Estimated by a model fitted to DFT

Si (Fd-3m), interstitial W atoms in the +2 charge state, diamond-cubic by ML-predicted r2SCAN => migration barrier 1.56 eV
CdTe (F-43m), Sc migration by the vacancy mechanism, zinc-blende, on Cd's site, paired with a vacancy of Cd, charge -1 by estimated r2SCAN => migration barrier 1.15 eV
TiO2, Fe atom at an interstitial site [+4], anatase by surrogate r2SCAN => diffusion barrier 0.97 eV
Ir (Fm-3m), Ge_Ir + V_Ir complex, fcc by ML-r2SCAN => diffusion barrier 2.18 eV
WSe2 (P63/mmc), -2 state of S interstitial, bulk 2H by ML-r2SCAN => hopping barrier for long-range diffusion 1.46 eV
C (Fd-3m), H(C) diffusing via V(C), q = -1, diamond-cubic by surrogate r2SCAN => activation energy for migration 4.04 eV
Sc2O3 (Ia-3), I hopping via vacancies, bixbyite, on O's site, paired with a vacancy of O, charge +3 by estimated r2SCAN => long-range migration barrier 2.25 eV
AlAs (F-43m), tungsten migration by the interstitial mechanism, zinc-blende, charge 0 by ML-estimated HSE06 => rate-limiting migration barrier 1.67 eV
SiGe, ordered as zinc blende (the real alloy is random), Re_int with charge +2 by ML-r2SCAN => migration barrier 1.42 eV
ZrO2 (P21/c), Cr migration by the interstitial mechanism, monoclinic, charge 0 by ML-predicted HSE06 => migration barrier 2.42 eV
SiC (F-43m), Hf on interstitial sites, q = +2, 3C by ML-HSE06 => migration barrier 1.99 eV
GeO2, -1 state of interstitial Br, rutile by ML-predicted r2SCAN => kinetic barrier to long-range diffusion 0.44 eV
GaP (F-43m), migration of interstitial Bi, zinc-blende, charge +1 by ML-predicted r2SCAN => migration barrier 1.09 eV
α-quartz SiO2, interstitial Cu carrying total charge 0 by ML-estimated r2SCAN => kinetic barrier to long-range diffusion 0.14 eV
orthorhombic NiSi, Mg_Si with a neighbouring V_Si by surrogate r2SCAN => migration barrier 1.98 eV
Ge (Fd-3m), vacancy-mediated W_Ge (V_Ge partner) in the 0 charge state, diamond-cubic by ML-estimated r2SCAN => energy barrier for diffusion (excluding formation) 1.77 eV